Estimates, from a fitted model

ML-estimated band gap [eV]
Tb0.1Nd1.9S3 is 2.53
GaAs0.99Bi0.01 is 1.29
CsBi0.3Sb0.7F6 is 4.87
Bi2Ni2Se2O3 is 0.55
NaAlS2 is 4.34
Ca3In2N4 is 1.81
MnTe2O6 (C2/c) is 2.52
La0.02Nd1.98O3 is 4.77
WSe1.33Te0.67 is 1.34
NdIn0.01Sc0.99O3 is 5.60
SmTlAg2S3 is 1.73
Ho1.3Lu0.7O3 is 5.34
Ga6Fe4Si5Ag6Se26 is 1.95
Li1.79Ag0.21ZnSnS4 is 2.58
Ca4Sm2Ta3Bi3O19 is 3.17
TlP2SbSe6 is 1.70
K6Bi4Mo3H12O24 is 3.38
RbCl0.1I0.9 is 5.86
EuLuCuS3 is 1.96
Zn(NCO)2 (C2/m) is 4.96
Si0.3C0.7 is 2.98
Na0.75Li0.25NH2 is 3.70
ZnTe0.3S0.7 is 2.80
Bi4Ti0.06Si2.94O12 is 4.31